According to ML-r2SCAN shifted to the HSE06 gap, KNd(SeO₄)₂ (P2₁/c) has a birefringence at 589 nm of 0.04.
According to ML-r2SCAN meta-GGA, MnAl2SeS3 (P1) has a r²SCAN bandgap excluding SOC of 2.8 eV.
According to ML-r2SCAN meta-GGA, NaBr(OH)₄ (Pbca) has a ρ of 2.5 g/cm^3.
At the ML-r2SCAN meta-GGA level, a (331)-oriented surface of TiO₂ (Fm3̄m) (from the bulk band edges) shows an electron affinity (EA) of 4.8 eV.